Estimated by a model fitted to DFT

BaMoO3 (100) deposited on TaC (100) / ML-estimated r2SCAN+rVV10 / work of separation: 1.6 J/m²
Ti3Al (0001) deposited on Na3P (10-10) / ML-estimated r2SCAN+rVV10 (remark: this method failed a lab check: work of separation) / work of separation: 1.34 J/m²
Tl (0001)/MoN (10−11) / ML-estimated r2SCAN+rVV10 (remark: this method has passed no lab check, and failed one on pairs that react) / work of separation: 1.58 J/m²
SrMg2Bi2 (10-11) deposited on Xe (111) / ML-estimated r2SCAN+rVV10 / work of separation: 0.16 J/m²
In (110) deposited on BaAl2Te4 (100) / ML-estimated r2SCAN+rVV10 (remark: this method failed a lab check: work of separation) / work of separation: 0.28 J/m²
Re (0001) deposited on NiSi (011) / ML-estimated r2SCAN+rVV10 / work of separation: 4.03 J/m²
CoAl(110) on TaC(001) (rock salt structure) / ML-estimated r2SCAN+rVV10 (remark: this method has passed no lab check, and failed one on pairs that react) / work of separation: 2.84 J/m²
ErMg (111) deposited on Si (111) / ML-estimated r2SCAN+rVV10 (remark: this method failed a lab check: work of separation) / work of separation: 3.19 J/m²
NdPt2 (100) deposited on Ca (100) / ML-estimated r2SCAN+rVV10 / work of separation: 2.53 J/m²
TiIr3 (100) deposited on As (0001) / ML-estimated r2SCAN+rVV10 / work of separation: 2.47 J/m²
Na (110)/NiGe (011) / ML-estimated r2SCAN+rVV10 (remark: this method has passed no lab check, and failed one on pairs that react) / work of separation: 1.47 J/m²
PaAs (100) deposited on CoGe2 (110) / ML-estimated r2SCAN+rVV10 / work of separation: 2.76 J/m²